Estimates, from a fitted model

# ML-estimated electron affinity [electronvolts]; ML-estimated bulk modulus [GPa]; ML-estimated thermal conductivity [W/(cm K)]
AgRb = 1.97, 10.6, 0.131
SnBaH₅Br₃N₂ = 2.53, 16.1, 0.0074
K₀.₈Rb₀.₂Cl = 0.52, 17.8, 0.0298
BiC₃Cl₃H₉Rh = 3.54, 13.2, 0.0126
PtBa₂S₄ = 3.13, 45.5, 0.0128
SiBa₂Te₂Se₂ = 2.65, 29.0, 0.0075
Cs₂AgBiBr₅.₅₇I₀.₄₃ = 3.71, 22.8, 0.00310
RbK₂P = 1.14, 17.6, 0.0092
TeN₂ = 4.14, 22.8, 0.073
Se₀.₀₆O₀.₉₄ (space group P6₃/mmc, No. 194) = 4.81, 8.5, 0.0197
GeH₅CCl₃N₂ = 3.22, 11.1, 0.0130
Zn₁.₁₂Sn₀.₈₈C₂ = 3.82, 92, 0.098
Cu₄Ge₃Se₄ = 4.37, 60, 0.075
SnH₅CCl₃N₁.₉₆Y₀.₀₄ = 3.46, 11.3, 0.0110
SnH₅CBr₃P₂ (space group Amm2, No. 38) = 3.57, 10.6, 0.0099
HgBa₄O₅ = 1.15, 74, 0.0109